Surrogate-model predictions

Formula; Space group; Case; Theory; Result
corundum (Al2O3); -; Cl–Be defect pair (Cl(O)–Be(i)); ML-predicted HSE; complex binding energy (energy cost of separating the pair) for EF at midgap -0.56 eV
wurtzite GaN; P63mc; Fe on Ga's site next to interstitial K; ML-HSE; complex binding energy (energy cost of separating the pair) for (Fe(Ga)-K(i))⁰ formed from Fe(Ga)⁻¹ + K(i)⁺¹ 0.8 eV
h-BN; -; As–Ni defect pair (As(B)–Ni(i)); surrogate HSE; complex binding energy (energy cost of separating the pair) for (As(B)-Ni(i))⁺³ formed from As(B)⁺² + Ni(i)⁺¹ -1.46 eV
m-HfO2; -; Mn–F defect pair (Mn(Hf)–F(i)); ML-predicted HSE; complex binding energy (energy cost of separating the pair) for neutral defects 0.79 eV
diamond cubic Si; Fd-3m; Au on Si's site next to Sn on Si's site; ML-predicted HSE; complex binding energy (energy cost of separating the pair) for neutral defects 0.22 eV
beta-Si3N4; P63/m; As on N's site next to Nb on Si's site; ML-predicted HSE; complex binding energy (energy cost of separating the pair) for neutral defects 0.62 eV
zinc blende InP; F-43m; Hf–S defect pair (HfIn–SP); estimated HSE; complex binding energy (energy cost of separating the pair) for neutral defects -0.35 eV
4H-SiC; -; As–Zn defect pair (AsSi–ZnSi); ML-predicted HSE; complex binding energy (energy cost of separating the pair) for neutral defects 3.24 eV